Estimates only: a machine-learned model predicted what each named method would give, and no value below is a calculation or measurement. Some random noise has been added.

Evaluating the interstitial trapping energy (energy before capture minus energy after, neutral charge states throughout) for a vacancy with four Be on neighbouring lattice sites in diamond-cubic Ge after capturing an interstitial vanadium atom with ML-HSE06 gives about 2.20 eV.
With the ML-r2SCAN functional, the solute segregation energy (energy with the dopant at its preferred interface site less that with it in the semiconductor) for magnesium occupying one Ge site sitting between the VSi$_{2}$ film and the Ge(100) surface (remark: an idealized interface) works out to -1.1 eV.
We consider a single gallium atom replacing Si located at the Si(111)/Mo$_{3}$P (relaxed from COD 4333614) boundary (remark: an idealized interface), for which the ML-r2SCAN segregation energy per atom (most stable interface position minus a position inside the semiconductor) is -0.88 eV.
For the binding energy (neutral pair from neutral constituents, isolated defects minus complex) for a pair made of Ta in an interstitial position and Bi on a lattice site in diamond cubic elemental silicon (Fd-3m), the ML-HSE06 value is about 0.4 eV.
[ML-HSE06] The association energy for neutral pair from neutral constituents (positive means attraction) for a Cu–F defect pair ($\mathrm{Cu_{Si}}$–$\mathrm{F_{i}}$) in zincblende Si$_{0.5}$Ge$_{0.5}$ (ordered alloy) is about 0.9 eV.
We report the ML-r2SCAN interfacial work of separation for the AgMg(110)-on-MoB$_{2}$(10$\bar{1}$4) (rhombohedral MoB$_{2}$ type) interface carrying oxygen at a dose of 6.4e14 cm^-2 (remark: not checked against measurements) as 2.05 J/m².
Evaluating the interfacial work of separation (both surfaces relaxed, impurity retained by the one that binds it more strongly) for a layer of Sb(0001) on a substrate of Re-ended ReB$_{2}$(0001) (rhenium diboride type) with boron impurities at 6.0e14 cm⁻² sandwiched between them (remark: this method has passed no lab check, and failed one on pairs that react) with ML-r2SCAN+rVV10 gives about 1.6 J/m².
Modelling the complex formed by O incorporated on the N sublattice and a Cr interstitial (O_N–Cr_i) in β-Si3N4 (#176) with ML-HSE06, one finds that the complex binding energy (positive means attraction) for neutral defects is 0.93 eV.
What does ML-r2SCAN give for the segregation energy (best interface site versus semiconductor bulk, negative values favour pile-up) of a single magnesium atom replacing Ge at the Ge(100) face beneath a layer of TiSi$_{2}$ (remark: an idealized interface)? about -1.67 eV.
ML-r2SCAN puts the bulk-to-interface transfer energy (dopant energy at the best interface site minus that in the semiconductor) for tin occupying one Si site at the junction of HfGe (FeB type) and Si(111) (remark: an idealized interface) at -0.6 eV.
